Estimated by a model fitted to DFT

[surrogate HSE06] wurtzite GaN (space group P63mc), one Hf atom in place of a host Ga atom and the F_N substitutional defect side by side: equilibrium binding energy at mid-gap = -1.07 eV
[ML-HSE06] monoclinic ZrO2 (space group P21/c), B_Zr substitution paired with a Ti atom occupying a Zr site (remark: shallow levels aren't counted): transition level above valence band (0/-1) = 1.04 eV
[surrogate HSE06] rutile SnO2 (space group P42/mnm), N substituting for O next to N in place of one O atom (remark: shallow levels aren't counted): (+3/+2) level measured from the valence band maximum = 1.4 eV
[ML-estimated HSE06] diamond cubic Si (space group Fd-3m), P on Si's site next to interstitial Co (remark: shallow levels aren't counted): ε(+2/+1) above the valence band maximum = 0.6 eV
[ML-HSE06] monoclinic HfO2, complex of substitutional Al on the Hf site and an extra Cr atom between lattice sites at nearest-neighbour separation: binding energy (positive if they attract) (Al_Hf(-1) + Cr_i(+3) → Al_Hf–Cr_i(+2)) = 1.89 eV
[surrogate r2SCAN] LaAlO3 (space group R-3c), interstitial tungsten diffusion, rhombohedral, charge +3: kinetic barrier to long-range diffusion = 2 eV
[ML-HSE06] ceria (CeO2) (space group Fm-3m), H interstitial with an extra Na atom between lattice sites as its nearest neighbour (remark: shallow levels aren't counted): transition level for +2/+1 relative to the VBM = 3.28 eV
[ML-estimated HSE06] cubic diamond (C), 1NN complex of N on the C sublattice with the F-on-C substitution (remark: shallow levels aren't counted): +2/+1 ionization level above the VBM = 1 eV
[ML-predicted HSE06] hexagonal La2O3 (space group P-3m1), nearest-neighbour configuration of one As atom in place of a host O atom and the Zr-on-La substitution (remark: shallow levels aren't counted): transition level below conduction band (+4/+2) = 3.27 eV
[ML-estimated r2SCAN] InP, vacancy-assisted C on P sites (with V_P) carrying total charge -2, zinc-blende: diffusion barrier = 2.3 eV
[ML-HSE06] h-BN (space group P63/mmc), Nb on B's site next to Si on B's site: complex binding energy, Nb_B(0) + Si_B(0) → Nb_B–Si_B(0) = 1 eV
[ML-r2SCAN] Cu2O, Fe atom at an interstitial site [+1], cuprite: migration enthalpy = 0.45 eV
[surrogate HSE06] cubic CaF2, Ga on Ca's site next to S on F's site (remark: shallow levels aren't counted): ε(+1/0) − E_V = 3.67 eV
[ML-HSE06] β-Ga2O3, K on Ga's site next to P on Ga's site (remark: shallow levels aren't counted): ε(+1/0) above the valence band maximum = 1.05 eV
[ML-estimated HSE06] zinc-blende ZnS, nearest-neighbour configuration of C at an interstitial site and one In atom in place of a host Zn atom (remark: shallow levels aren't counted): thermodynamic charge transition level (+3/+2) from the valence band = 0.32 eV
[ML-estimated HSE06] bixbyite In2O3 (space group Ia-3), complex of substitutional Cl on the O site and the Ga_In substitutional defect at nearest-neighbour separation: binding energy with the Fermi level at the host's own trapped hole's level = 0.28 eV